Formula & Space group & Functional & Result \\
\hline
C$_{14}$H$_{18}$N$_{2}$O$_{5}$Ba & C2/c, no. 15 & ML-r²SCAN+rVV10 & hole mass 9 m_e \\
CaSnO3 & R-3 & ML-r²SCAN & shear modulus 61 GPa \\